formula & space group & functional & result \\
\hline
MgSiO3 & P63/mmc & ML-HSE06 & electronic permittivity 2.9 \\
Ti$_2$CaLi$_2$B$_2$O$_9$ & C2, #5 & ML-r2SCAN & electronic permittivity 4.0 \\
K3TlF6 & P-1 & ML-r2SCAN & electronic permittivity by r2SCAN 2.1 \\
AgAuO$_2$H$_2$ & Pca2$_1$, #29 & ML-HSE06 & electronic permittivity 5.1 \\
AlHoF$_6$ & P4/mbm, #127 & ML-HSE06 & electronic permittivity 2.0 \\
SbGaGeO$_5$ & C2/c, #15 & ML-HSE06 & electronic permittivity 4.0 \\
Pb$_4$MgO$_5$ & I$\bar{4}$, #82 & ML-HSE06 & electronic permittivity 5.0 \\
C$_2$H$_9$MnNO$_7$P$_2$ & Cc, #9 & ML-HSE06 & electronic permittivity 2.5 \\
SrCl$_2$O$_6$ & I$\bar{4}$, #82 & ML-r²SCAN and HSE06 & electronic permittivity 2.5 \\
SnGe$_2$O$_6$ & P$\bar{3}$1m, #162 & ML-r²SCANh & electronic permittivity 3.9 \\
orthorhombic perovskite GaSmO$_3$ & - & ML-r²SCAN+U and HSE06 & electronic permittivity 4.1 \\
BaP$_3$ & P2$_1$/c, #14 & ML-HSE06 & electronic permittivity 8 \\
YOP$_4$ & P2$_1$/m, #11 & ML-r2SCAN & electronic permittivity by r2SCAN 9 \\
Ca$_2$Rb$_2$Si$_3$O$_9$ & Pc, #7 & ML-r2SCAN & electronic permittivity 2.5 \\
CeCrB$_2$O$_6$ & Pccn, #56 & ML-HSE06 & electronic permittivity 3.6 \\
Sc$_4$Ca$_3$O$_9$ & C2/m, #12 & ML-r2SCAN & electronic permittivity 4.1 \\